At the ML-DFT-r2SCAN level, the (0001) surface of hexagonal CaNi₃Al₂ (P6/mmm) shows an E_ads(F) from r2SCAN of -2.2 eV.
According to ML-DFT-r2SCAN, the (0001) surface of K2TlPu3O12 (R-3m) (from the bulk band edges) has an ionization potential (IP) of 5.2 eV.
At the ML model of the study of a defect (r²SCAN+rVV10, against HSE06's band edges) level, In on Ge's site in Ba4Ge2As2Se5 (P4/mbm) (remark: further charges may be stable) shows a ΔHf of the defect at EF = E_VBM + Eg/2 in its most favorable growth limit of 0.2 eV.
At the ML-GW (G0W0@r²SCAN) level, orthorhombic MgB₂Te₄ (Pna2₁) shows a predicted VBM–CBM gap of 2.4 eV.
At the ML-DFT-r2SCAN level, a dilute Ru solute in Hf (P63/mmc) shows an enthalpy of solution from the pure element of 0.5 eV.
At the ML-DFT-r2SCAN level, cubic LiNbIrIn (F-43m) shows a predicted VBM–CBM gap of 0.7 eV.
At the ML-DFT-HSE06 level, triclinic K₂Ni₂USe₄ (P-1) shows a predicted VBM–CBM gap of 1.4 eV.
According to ML-r²SCAN+rVV10, orthorhombic LaPS (Pnma) has a bulk modulus of 76 GPa.
According to ML-DFT-r2SCAN, triclinic V₂Pd₁₃ (P-1) has a predicted VBM–CBM gap of 0.0 eV.
At the ML-r²SCAN+rVV10 level, trigonal Ba₄Po₂GeS₃ (P-3m1) (at 300 K) shows a lattice thermal conductivity κ_pure of isotopically pure material of 1.5 W m-1 K-1.
According to ML-DFT-PBEsol, tetragonal La₂Y₁₀Ti₉Al₁₁Fe₁₂ (P4/mmm) has an electrical resistivity at 300 K of 93 μΩ cm.
According to ML-r²SCAN with HSE06 band edges, a VRh contact on InGaAs₂(110) (remark: this method failed a lab check) has a ΦBn of -0.1 eV.